Machine-learning estimates, not calculations

| Formula | Theory | Remark | Result |
|---|---|---|---|
| LaZn₅(0001)/Ca₄P₂O(001) stack | surrogate r²SCAN+rVV10 | this method failed a lab check: work of separation | work of separation (WoS) 1.3 J/m^2 |
| interface between Pt₃Sn(111) and B-terminated NbB₂(0001) | surrogate r²SCAN+rVV10 | this method has passed no lab check, and failed one on pairs that react | interfacial cleavage energy 2.98 J/m^2 |
| VTc(100)/NbAs(001) stack | surrogate r²SCAN+rVV10 | - | work of separation (WoS) 4.77 J/m^2 |
| Mo₂N(100)/TaAs₂(20-1) stack | surrogate r²SCAN+rVV10 | - | work of separation (WoS) 2.55 J/m^2 |
| Fm-3m TaC(100) on P63/mmc V2AlC(10-10) | surrogate r²SCAN+rVV10 | - | work of separation (WoS) 1.56 J/m^2 |
| I-42d MgGeP2(101) on Pbam PbZrO3(001) | surrogate r²SCAN+rVV10 | - | work of separation (WoS) 1.22 J/m^2 |
| RuGa₂(010)/SnO₂(101) stack | surrogate r²SCAN+rVV10 | - | work of separation (WoS) 1.72 J/m^2 |
| interface between RuAl(110) and Nb-terminated Nb₂AlC(0001) | surrogate r²SCAN+rVV10 | this method has passed no lab check, and failed one on pairs that react | interfacial cleavage energy 5.15 J/m^2 |
| TmMg(100)/ScAl₃(100) stack | surrogate r²SCAN+rVV10 | - | work of separation (WoS) 2.52 J/m^2 |
| CoSi(110)/Ho(10-11) stack | surrogate r²SCAN+rVV10 | - | work of separation (WoS) 3.41 J/m^2 |
| Ti₄O₅(101)/W₅Si₃(110) stack | surrogate r²SCAN+rVV10 | - | work of separation (WoS) 3.83 J/m^2 |
| Im-3m Nb(110) on Pm-3m VIr3(110) | surrogate r²SCAN+rVV10 | - | work of separation (WoS) 6.01 J/m^2 |